Rough figures, taken from calculations and perturbed at random

approximate HSE06 predicts that an Y atom occupying an Al lattice site paired with an Al vacancy in α-Al2O3 [R-3c, #167] (remark: Y_Al–v_Al(+1) can rearrange into a lower defect; the host may rearrange around Y_Al–v_Al(+1); Y_Al–v_Al can rearrange into a lower defect) has a charge-state transition level (0/+) referenced to the VBM of 0.88 eV.
approximate HSE06 predicts that Ge on La's site next to a vacancy of O in hexagonal La2O3 [P-3m1] has a charge-state transition level (+/3+) referenced to the VBM of 2.58 eV.
approximate HSE06 predicts that Ga on Hf's site next to a vacancy of O in HfZrO4 [Pc] (an ordered alloy) has a charge-state transition level (3−/2−) referenced to the VBM of 5.16 eV.
approximate HSE06 predicts that F on O's site next to a vacancy of Sc in cubic Sc2O3 [Ia-3] (remark: the host may rearrange around F_O–v_Sc(+1)) has a charge-state transition level (2−/+) referenced to the VBM of 1.5 eV.
approximate HSE06 predicts that a Mg atom occupying an In lattice site paired with a Zn atom occupying an In lattice site in bixbyite In2O3 (remark: the host may rearrange around Mg_In–Zn_In(+1)) has a charge-state transition level (0/+) referenced to the VBM of 1.31 eV.
approximate HSE06 gives an O atom occupying a C lattice site paired with a Sc atom occupying a Si lattice site in 4H-CSi a charge-state transition level (−/0) referenced to the VBM of 2.26 eV.
approximate HSE06 predicts that a H interstitial paired with a H interstitial in alpha-OSn has a charge-state transition level (0/2+) referenced to the VBM of 0.55 eV.
approximate HSE06 predicts that P on the In site paired with a Zn atom occupying an In lattice site in ZB InP has a charge-state transition level (0/+) referenced to the VBM of 1.16 eV.
approximate HSE06 gives an Y atom occupying an Al lattice site paired with a N interstitial in wurtzite AlN a charge-state transition level (2+/3+) referenced to the VBM of 0.54 eV.
approximate HSE06 predicts that an Al atom occupying a Si lattice site paired with a F atom occupying an O lattice site in O4SiZr [I4_1/amd, #141] has a charge-state transition level (−/0) referenced to the VBM of 6.21 eV.
approximate HSE06 gives Sn on Si's site next to Zn on Si's site in diamond cubic Si [Fd-3m] (remark: at or just beyond a band edge in HSE06) a charge-state transition level (0/+) referenced to the VBM of 0.04 eV.
approximate HSE06 predicts that an oxygen–titanium divacancy in antiferrodistortive O3SrTi (remark: sensitive to the host's soft mode; the perfect host can distort, which the reference lacks; the host may rearrange around v_O–v_Ti(+1)) has a charge-state transition level (2−/+) referenced to the VBM of 1.34 eV.